Machine-learning estimates for real and hypothetical materials:

Task: estimate the ML-r²SCAN+rVV10 result for Te0.4Ge0.31S0.29 glass (remark: a learned potential made the glass).
Answer: density 4.42 g cm⁻³

Q: What does ML-r²SCAN give for a film of Nb3In on 3C-SiC(001)?
A: The interfacial energy γ is 1.68 J m-2.

Task: estimate the ML-r²SCAN+rVV10 result for Cs2TeBr6 (Fm-3m).
Answer: mh 1.78 mₑ

Task: estimate the ML-r²SCAN+rVV10 result for Se0.61S0.22Sb0.09Ge0.08 glass (remark: a learned potential made the glass).
Answer: density 3.99 g cm⁻³

Task: estimate the ML-PBEsol result for Fe1 Ge3 In7 Si2 (C2/m, No. 12).
Answer: shear modulus of elasticity 22.8 GPa

Q: What does ML-r²SCAN give for In1 Mg4 Y1 (F-43m, No. 216)?
A: The bulk modulus B is 46.3 GPa.

Q: What does an ML model of a dielectric-dependent hybrid+SOC give for the interface of β-Al0.75In0.5Ga0.75O3 with β-Al0.25In0.25Ga1.5O3, coherently strained to (010)-oriented β-Al0.5In0.5GaO3 (remark: this method failed a lab check)?
A: The valence band offset (β-Al0.75In0.5Ga0.75O3 relative to β-Al0.25In0.25Ga1.5O3) is -0.02 eV.

Q: What does ML-r²SCAN on a learned potential's paths give for vacancy-mediated N self-diffusion in N1 Sc1 (F-43m, No. 216) (ion charge: -3, path: the easiest)?
A: The Em is 2.19 eV.

Task: estimate the ML-r²SCAN with HSE06 band edges result for the Sc self-interstitial (Sc_i) in N1 O4 Sc1 (P2/c, No. 13) (remark: further charges may be stable).
Answer: (+/0) level relative to the valence band maximum 3.34 eV

Q: What does ML-RPBE give for a (110)-oriented surface of Pb3 Te2 Y2 (I213, No. 199)?
A: The RPBE adsorption energy of O is -1.27 eV.

Q: What does ML-r²SCAN give for amorphous Lu84La16 oxide (remark: a learned potential made the glass)?
A: The static relative permittivity εr is 16.8.

Task: estimate the ML-r²SCAN+rVV10 with HSE06 band edges result for a molybdenum(100) contact to 1L-HfS2 (remark: this method failed a lab check).
Answer: Schottky barrier height for electrons 0.44 eV

Task: estimate the ML-r²SCAN result for Al2 Bi2 Gd2 O9 (Pbam, No. 55) (temperature: 300 K).
Answer: κ_lat without phonon-isotope scattering 4.2 W/(m·K)

Q: What does ML-r²SCAN+rVV10 give for Ba3 La1 P1 Se1 Sn1 (P4/mmm, No. 123)?
A: The predicted Eg is 0.00 eV.

Q: What does ML-HSE06 give for Ag2 Al1 Br4 Sb1 (I-42m, No. 121)?
A: The formation energy per atom is -0.59 eV/atom.

Task: estimate the ML-r²SCAN result for a neutral vacancy on the O sublattice (VO) in O12 Pb2 Sc5 (C2/m, No. 12) (O-rich growth conditions).
Answer: formation enthalpy -0.17 eV

Task: estimate the ML-r²SCAN with HSE06 band edges result for a film of YAu on SiGe(001) (remark: this method failed a lab check).
Answer: Schottky barrier height for electrons 0.29 eV

Task: estimate the ML-r²SCAN+U result for Al2 As6 Ca1 O24 Ta2 (R-3, No. 148) (remark: without LO-TO splitting).
Answer: highest optical phonon frequency at Γ 1051 cm⁻¹

Q: What does ML-HSE06 give for O6 Re1 Ti2 (P21/c, No. 14)?
A: The predicted Eg is 1.59 eV.

Task: estimate the ML-r²SCAN result for O8 Po1 Th3 (P2/c, No. 13).
Answer: predicted Eg 3.21 eV

Task: estimate the ML-r²SCAN+U result for a (021)-oriented surface of F4 K1 Tl1 (Cmcm, No. 63).
Answer: ionization energy 8.35 eV

Task: estimate the ML-r²SCAN result for Cl18 Cs1 Mo1 Ta6 (P-31c, No. 163).
Answer: predicted Eg 1.00 eV

Q: What does ML-r²SCAN+rVV10 give for Ba3 Ho6 S4 Se8 (Pca21, No. 29)?
A: The mh is 0.86 mₑ.

Task: estimate the ML-r²SCAN, quasi-harmonic to first order result for Ga1 Sn1 Ta2 (Pmma, No. 51).
Answer: average linear CTE at room temperature (r2SCAN) 9.0 ppm/K